Estimated by a model fitted to DFT

[ML-predicted HSE06] monoclinic HfO2, complex of a sodium atom occupying a hafnium site and a Li_i interstitial: defect-pair binding energy for Na_Hf(-3) + Li_i(+1) → Na_Hf–Li_i(-2) = 1.47 eV
[estimated r2SCAN] SiC (P63mc), +2 state of Ca_int, 4H: kinetic barrier to long-range diffusion = 2.44 eV